compound	symmetry	case	functional	result
Au3Ta(O2)4	I-42m	-	ML-r2SCAN	energy-harvesting figure of merit FOM_max 1.81 GPa
ZnPtCl₆	#148	-	ML-HSE06	RI 2.02
Nb₂Fe₃W	#166	-	ML-r2SCAN	elastic stiffness constant C11 335 GPa
Sr₂PdAu₇	#6	-	ML-r2SCAN	position of the reflectivity dip 503 nm
cubic SrN₂O₆(100)/monoclinic In₂Ge₂O₇(110) heterointerface	-	-	ML-r2SCAN+rVV10 with HSE06 band edges	barrier height for electrons going from the substrate to the film 1.18 eV
FeSe₆F₂	#2	(012) surface	ML-r2SCAN+rVV10	predicted energy gap at the surface 0.67 eV
C12H8CuN5O2	P-1	-	ML-r2SCAN+rVV10	elastic stiffness constant C33 35 GPa
Ga₂ZnIn₂	#59	-	ML-r2SCAN	Fermi-surface rms average of vF 11.3 ×10⁵ m/s